Estimated by a model fitted to DFT

formula, functional, remark, interfacial work of separation [J m-2]
Fm-3m ZrB12(110) on Pm-3n Nb3Pt(110), ML-predicted r2SCAN+rVV10, -, 5.71
MAX-phase V2GaC(0001) on top of tetragonal CuBSe2(110), ML-predicted r2SCAN+rVV10, this method failed a lab check: work of separation, 2.77
P-6m2 ZrTe(10-11) on Fdd2 Au2O3(010), ML-predicted r2SCAN+rVV10, this method failed a lab check: work of separation, 6.63
C49 ZrSi2(001) on top of cubic Cs2PbCl6(100), ML-predicted r2SCAN+rVV10, this method failed a lab check: work of separation, 0.46
WC-type ZrTe(10-11) on top of α-Ga(001), ML-predicted r2SCAN+rVV10, -, 1.87
fluorite-type PrH2(110) on top of columbite CaNb2O6(100), ML-predicted r2SCAN+rVV10, this method failed a lab check: work of separation, 1.15
bcc Cs(110) on top of tetragonal CaMoO4(001), ML-predicted r2SCAN+rVV10, this method failed a lab check: work of separation, 0.65
tetragonal BaZrN2(001) on top of tetragonal BiOCl(001), ML-predicted r2SCAN+rVV10, -, 0.52
Pnma Ca2GeO4(010) on P63mc ZnO(11-20), ML-predicted r2SCAN+rVV10, -, 1.21
cubic YSb(100) on top of hexagonal Pd2Si(10-10), ML-predicted r2SCAN+rVV10, -, 1.85
perovskite LaLuO3(100) on top of tetragonal CuBSe2(101), ML-predicted r2SCAN+rVV10, -, 1.1
monoclinic MoO2(100) on top of tetragonal Ta2Ni(211), ML-predicted r2SCAN+rVV10, -, 3.34
R-3m NaRhO2(10-14) on P21/c LaVO4(010), ML-predicted r2SCAN+rVV10, -, 0.84
cubic LaZn(111) on top of cubic Li2AgSb(110), ML-predicted r2SCAN+rVV10, this method failed a lab check: work of separation, 1.43
trigonal Ni2In3(10-10) on top of cubic Nb3Sn(100), ML-predicted r2SCAN+rVV10, -, 3.46
tetragonal Cu2WS4(001) on top of antifluorite Mg2Si(111), ML-predicted r2SCAN+rVV10, -, 0.56